Learned estimates of DFT results for real and hypothetical materials (not simulated directly).

When N on Se's site in K2Cu4Se3 [C2/m] (in the growth that favours it most) is calculated with ML-r2SCAN with HSE06 band edges (remark: further charges may be stable), the energy of formation for net charge -1 with the electron chemical potential at the VBM is 3.46 eV.
We ran ML-r2SCAN shifted to the HSE06 gap on BaNa2HfF8 [P2/m] and found that its long-wavelength birefringence is 0.0187.
We ran ML-r²SCAN on BaScAgF6 [P-31c] and found that its energy separation ΔE to the next valence band is 0.000 eV.
When Ca7Zn3Ni5O15 [P1] is calculated with ML-r2SCANh, the energy change from FM to the most stable non-FM ordering is -53 meV per magnetic atom.